Estimates for ideal, clean interfaces

| Crystal | Method | Remark | Work of separation (WoS) [J/m^2] |
|---|---|---|---|
| I41/amd Sn(110) on R-3m Ca2PI(10-14) | ML-estimated r²SCAN+rVV10 | this method failed a lab check: work of separation | 0.7 |
| Pm-3m VRh3(100) on P-62m CaP(10-10) | ML-estimated r²SCAN+rVV10 | this method failed a lab check: work of separation | 3 |
| Co<sub>2</sub>FeAl (110)/Mo (111) | ML-estimated r²SCAN+rVV10 | - | 4.1 |
| W<sub>2</sub>B (211)/WSi<sub>2</sub> (101) | ML-estimated r²SCAN+rVV10 | - | 4.4 |
| LuRh<sub>2</sub> (100)/TaN (10-10) [P-6m2] | ML-estimated r²SCAN+rVV10 | - | 2.6 |
| NiAl (110)/Nb<sub>3</sub>Au (100) | ML-estimated r²SCAN+rVV10 | - | 3.6 |
| V<sub>8</sub>N (110)/VFeSb (110) | ML-estimated r²SCAN+rVV10 | this method failed a lab check: work of separation | 3.7 |
| LaScO<sub>3</sub> (100)/NaBr (110) | ML-estimated r²SCAN+rVV10 | - | 1 |